Ga2Mg2InCl7 [P21/c] | ML-r²SCAN+rVV10 shifted to the HSE06 gap | real refractive index (589 nm): 2.01
Ti2Ni2Sn8SbRh9 [P3m1] | ML-r2SCAN | largest atomic magnetic moment: 0.47 μB
MnIrO4 [Im-3m] | ML-r²SCAN+U | √⟨v_F²⟩: 2.91 ×10⁵ m/s
Mg2Ga4Sn [P21] | ML-r2SCAN | ΘD: 239 K
SrNi2In8O15 [P-1] | ML-r²SCAN+U | mh* (∥ c): 9.7 m₀
Mo2GaB2 [I-4m2] | ML-r2SCAN | ε2 at 1.25 eV excluding the intraband (Drude) term: 18.3
LaNiAgBO5 [P-1] | ML-r²SCAN shifted to the HSE06 gap | direct absorption onset at α = 1 μm⁻¹: 1.49 eV
V2Cr3Ni5Pt18 [P-6] | ML-r2SCAN | √⟨v_F²⟩: 1.95 ×10⁵ m/s
Sr5Sm3Al2Ir [Cmcm] | ML-r2SCAN | minimum unscreened ħω_p over polarizations: 1.36 eV
HgFe(SZrN)4 [I-4] | ML-HSE06 | predicted band gap with SOC: 1.27 eV
K3ScS3 [C2/m] | ML-r²SCAN+rVV10 | bulk modulus B: 22 GPa
Hf2Pd3Al [P63/mmc] | ML-r2SCAN | ΘD: 315 K